ML estimates for real and hypothetical materials

[ML-HSE06 with spin–orbit coupling] InGaP (In content 62.5%)–AlAs heterointerface on InP(001) (remark: this method failed a lab check): band offset VBM(In0.625Ga0.375P) − VBM(AlAs) = 0.08 eV
[ML-r2SCAN with HSE06 band edges] β-Ga2O3(-201) with a ScIr2 overlayer (remark: this method failed a lab check): barrier height ΦBn = -0.11 eV
[ML-r2SCAN] Rh5VCa2 in I4/mmm: plasma frequency = 3.94 eV
[ML-r2SCAN+rVV10] film of Bi(0001) on CoO-terminated PtCoO2(01−11) (remark: this method failed a lab check): interfacial work of separation = 1.20 J/m2
[ML-r2SCAN] Mg2Rh3Sb in Cmmm, (201) surface: γ_surf = 1.38 J/m2
[ML-r2SCAN+rVV10 with HSE06 band edges] film of Nd2O2S(0001) (P-3m1) on BaO(100) (Fm-3m) (remark: 4f levels left out): band offset VBM(Nd2O2S) − VBM(BaO) = 0.03 eV
[ML-r2SCAN with HSE06 band edges] YWN3 in P2_1/m, H in an interstitial position (remark: further charges may be stable): charge-state transition level (+/0) referenced to the VBM = 2.31 eV
[ML-r2SCAN] KBS4O12Cl4 in Cc: hole eff. mass = 27.2 m_e
[ML-r2SCAN+rVV10] film of Ce(001) on Ti-terminated Ti3SiC2(0001) (remark: this method failed a lab check): interfacial work of separation = 3.10 J/m2
[ML-r2SCAN, quasi-harmonic to first order] Na5Sr6Co7 in P-3m1: r2SCAN-calculated average linear thermal expansivity at T = 300 K = 23.8 ppm/K
[ML-r2SCAN+rVV10] non-crystalline 82.9Ta2O5-7.6Sc2O3-9.5BaO (mol%) (remark: a learned potential made the glass): formation energy E_f = -3.11 eV per atom
[ML-HSE06 with spin–orbit coupling] AlGaAs (Al content 62.5%)–In0.3125Al0.6875As0.125P0.875 heterointerface on InP(110) (remark: this method failed a lab check): band offset CBM(In0.3125Al0.6875As0.125P0.875) − CBM(Al0.625Ga0.375As) = -0.09 eV
[ML-r2SCAN] VSi17N24 in Pm: hole eff. mass = 8.0 m_e
[ML-r2SCAN with HSE06 band edges] BeTe(110) with a ScGa3 overlayer (remark: this method failed a lab check): barrier height ΦBn = 1.65 eV
[ML-r2SCAN] LaTiAsO2 in C2/m, Ti and As on each other's sites, charge: 0: formation energy of a pair of neighbouring anti-site defects = 4.18 eV
[ML-r2SCAN+rVV10 with HSE06 band edges] Pb(111)/MoSi2N4 monolayer contact (remark: this method failed a lab check): barrier height ΦBn = 0.11 eV
[ML-r2SCAN] Hf2VCr3 in R-3m: plasma frequency = 3.06 eV
[ML-r2SCAN] crystalline SbCaC2 on HfO2, with 4.5 interfacial O atoms per nm² (remark: a learned potential made the glass; this method failed a lab check): gate electrode EWF = 3.92 eV
[ML-r2SCAN] crystalline ZnPt on HfO2 (remark: a learned potential made the glass): unrelaxed work of separation = 1.39 J/m2
[ML-r2SCAN+U] BaW4O8(PO4)2 in R-3m: εs = 16.9
[ML-r2SCAN+rVV10 with HSE06 band edges] film of La(001) on Mg2SiO4(100): barrier height ΦBn = 1.74 eV
[ML-r2SCAN with HSE06's shift] non-crystalline Si24P11Te47Se18 (remark: a learned potential made the glass; this method failed a lab check): predicted Tauc gap = 1.09 eV
[an ML model of a learned potential] non-crystalline Ge12Ga6Te73Se9: density = 5.34 g/cm3
[ML-r2SCAN] In3Hf on HfO2 (remark: a learned potential made the glass): unrelaxed work of separation = 0.95 J/m2